Estimates for ideal, clean interfaces

Fdd2 Sr3As4(010) with a R-3m MoB2(10-14) overlayer by ML-r2SCAN+rVV10 (remark: this method failed a lab check: work of separation) -> work of separation 1.75 J/m2
I4/mcm Hf2Ge(101) with a R-3m SrSn2As2(0001) overlayer by ML-r2SCAN+rVV10 -> work of separation 1.4 J/m2
R-3c TeO3(0001) with a Fdd2 PtF4(100) overlayer by ML-r2SCAN+rVV10 -> work of separation 1.11 J/m2
P-3m1 SnSe2(0001) with a Fm-3m Al(100) overlayer by ML-r2SCAN+rVV10 (remark: this method failed a lab check: work of separation) -> work of separation 1.42 J/m2
Ni(111) in contact with Ti2N(101) (anti-rutile structure) by ML-r2SCAN+rVV10 (remark: this method has passed no lab check, and failed one on pairs that react) -> work of separation 3.57 J/m2
Pm-3m TiRe(110) with a P63/mmc PdTe(10-11) overlayer by ML-r2SCAN+rVV10 -> work of separation 3.07 J/m2
Pm-3m Cu3Au(111) with a Fd-3m TiW(111) [bcc (111)] overlayer by ML-r2SCAN+rVV10 -> work of separation 3.37 J/m2
Fm-3m PbSe(110) with a Pm-3n W(110) overlayer by ML-r2SCAN+rVV10 (remark: this method failed a lab check: work of separation) -> work of separation 2.23 J/m2
Pm-3m ThTe(110) with a Pnma NiGe(101) overlayer by ML-r2SCAN+rVV10 -> work of separation 2.17 J/m2
Pm-3m YPd3(111) with a P63/mmc AuSn(0001) overlayer by ML-r2SCAN+rVV10 -> work of separation 2.48 J/m2
P-3m1 Co2AlSi2(0001) with an I4/mmm NbPd3(001) overlayer by ML-r2SCAN+rVV10 -> work of separation 4.04 J/m2
Pm-3m KMgH3(110) with a P63/m Si3N4(10-10) overlayer by ML-r2SCAN+rVV10 -> work of separation 1.19 J/m2
P42/mnm RuIn3(001) on R-3m B(01-12) by ML-r2SCAN+rVV10 -> work of separation 2.81 J/m2
Fm-3m Cs2PtCl6(110) with a P63/mcm Zr5Al3C(10-10) overlayer by ML-r2SCAN+rVV10 (remark: this method failed a lab check: work of separation) -> work of separation 1.71 J/m2
R-3c AlF3(01-12) with a Pm-3m SmRh(110) overlayer by ML-r2SCAN+rVV10 (remark: this method failed a lab check: work of separation) -> work of separation 1.09 J/m2
I4/mmm MoSi2(101) with a Pbcn FeAl3Si2(110) overlayer by ML-r2SCAN+rVV10 -> work of separation 3.09 J/m2